These calculated values have been blurred a little, so none is exact

Q: What does approximate HSE06 give for Mg on Al's site next to a vacancy of Al in θ-Al2O3 (remark: Mg_Al–v_Al(-4) may not be converged; Mg_Al–v_Al can rearrange into a lower defect; v_Al(-3) may not be converged)?
A: The pair binding energy for a Fermi level at the conduction band's bottom is -0.71 eV.

Task: estimate the approximate HSE06 result for the nearest-neighbour configuration of Y on the Hf sublattice and a single O vacancy in baddeleyite-type HfO2.
Answer: binding energy for E_F pinned at the conduction band's bottom -0.34 eV

Task: estimate the approximate HSE06 result for a nearest-neighbor pair of N substituting for O and a Ge_Ga substitution in β-Ga2O3.
Answer: ε(+1/0) − E_V 1.51 eV

Task: estimate the approximate HSE06 result for the O vacancy directly beside the Zr vacancy in monoclinic ZrO2 (remark: the host may rearrange around v_O–v_Zr(+2); a lower state of v_O–v_Zr(+2) may be missing; the host may rearrange around v_Zr(0); v_Zr can rearrange into a lower defect).
Answer: fixed-charge binding energy (q = +2) 1.05 eV

Q: What does approximate HSE06 give for diffusing Cr interstitials in the 0 charge state in SiO2 [P3221] (α-quartz, unpaired electrons: 4)?
A: The migration barrier (along [0 0 1]) is 0.43 eV.

Q: What does approximate HSE06 give for Y on the Ge sublattice next to Y on the Ge sublattice in quartz-type GeO2 (remark: Y_Ge–Y_Ge(-2) has rearranged away from the named sites)?
A: The ε(0/-2) measured down from the conduction band edge is 1.8 eV.

Task: estimate the approximate HSE06 result for C on As's site next to Te on As's site in zinc-blende GaAs.
Answer: defect-pair binding energy for C_As(-1) + Te_As(+1) → C_As–Te_As(0) 0.51 eV

Task: estimate the approximate HSE06 result for a complex of lithium replacing a zinc atom and a hydrogen interstitial in InGaZnO4 [P2/m] (an ordered alloy).
Answer: binding energy (positive if they attract) (between neutral defects) 3.3 eV

Q: What does approximate HSE06 give for the Al_Zr substitutional defect in the first coordination shell of the C_O substitutional defect in HfZrO4 [Pc] (an ordered alloy) (remark: the host may rearrange around Al_Zr–C_O(+5); Al_Zr–C_O(+5) may not be converged; the host may rearrange around C_O(+6); C_O(+6) may not be converged)?
A: The binding energy (positive if they attract) (Al_Zr(-1) + C_O(+6) → Al_Zr–C_O(+5)) is 2.41 eV.

Q: What does approximate HSE06 give for a complex of C at a site normally held by Ge and C substituting for Ge at nearest-neighbour separation in diamond-cubic Ge?
A: The ε(-2/-3) above the valence band maximum is 0.58 eV.

Q: What does approximate HSE06 give for P on N's site next to interstitial Li in wurtzite GaN [P63mc]?
A: The Fermi-level-dependent binding energy at the valence band's top is 0.12 eV.

Task: estimate the approximate HSE06 result for F on C's site next to a vacancy of C in 4H-SiC.
Answer: transition level above valence band (0/-1) 2.09 eV

Task: estimate the approximate HSE06 result for fluorine at an oxygen site beside boron substituting for beryllium in wurtzite BeO (remark: B_Be–F_O can rearrange into a lower defect).
Answer: binding energy (positive if they attract) (between neutral defects) 3.38 eV

Task: estimate the approximate HSE06 result for a complex of Au on the Si sublattice and Ge at a site normally held by Si at nearest-neighbour separation in silicon.
Answer: stabilization energy of the pair in Au_Si(-1) + Ge_Si(0) → Au_Si–Ge_Si(-1) 0.17 eV

Task: estimate the approximate HSE06 result for the Al vacancy next to the Ga_Al substitutional defect in wurtzite AlN [P63mc] (remark: Ga_Al–v_Al can rearrange into a lower defect; v_Al can rearrange into a lower defect).
Answer: neutral-state association energy -0.19 eV